formula  functional  remark  E<sub>c</sub> − E<sub>F</sub> at the interface [eV]
monolayer MoS2 on TiS2  ML-r2SCAN+rVV10 with HSE06 band edges  this method failed a lab check  1.61
Sb(0001)–single-layer MoSSe (S side down) interface  ML-r2SCAN+rVV10 with HSE06 band edges  this method failed a lab check  0.13
Os(0001)–single-layer α-In<sub>2</sub>Se<sub>3</sub> (octahedral In down) interface  ML-r2SCAN+rVV10 with HSE06 band edges  this method failed a lab check  -0.21
VN(100)–single-layer PtS<sub>2</sub> interface  ML-r2SCAN+rVV10 with HSE06 band edges  this method failed a lab check  0.65
Pt<sub>3</sub>Sn(111)–single-layer antimonene interface  ML-r2SCAN+rVV10 with HSE06 band edges  this method failed a lab check  0.82
HfTe<sub>2</sub>–single-layer SnSe<sub>2</sub> interface  ML-r2SCAN+rVV10 with HSE06 band edges  this method failed a lab check  0.21
monolayer MoSSe (S side down) on IrO2(110)  ML-r2SCAN+rVV10 with HSE06 band edges  this method failed a lab check  1.15
IrTe<sub>2</sub>–single-layer ZrS<sub>2</sub> interface  ML-r2SCAN+rVV10 with HSE06 band edges  this method failed a lab check  0.30
monolayer ZrSe2 on Mg(10-10)  ML-r2SCAN+rVV10 with HSE06 band edges  this method failed a lab check  0.21
Ta(110)–single-layer WS<sub>2</sub> interface  ML-r2SCAN+rVV10 with HSE06 band edges  this method failed a lab check  0.84
Ru(10-11)–single-layer MoSi<sub>2</sub>N<sub>4</sub> interface  ML-r2SCAN+rVV10 with HSE06 band edges  this method failed a lab check  0.09
Fe(110)–single-layer BiOCl interface  ML-r2SCAN+rVV10 with HSE06 band edges  this method failed a lab check  -0.40
NbC(100)–single-layer MoSe<sub>2</sub> interface  ML-r2SCAN+rVV10 with HSE06 band edges  this method failed a lab check  0.30
Al(111)–single-layer MoSSe (Se side down) interface  ML-r2SCAN+rVV10 with HSE06 band edges  this method failed a lab check  0.68
Ru(0001)–single-layer phosphorene interface  ML-r2SCAN+rVV10 with HSE06 band edges  this method failed a lab check  0.51
Pt(111)–single-layer SnO interface  ML-r2SCAN+rVV10 with HSE06 band edges  this method failed a lab check  1.79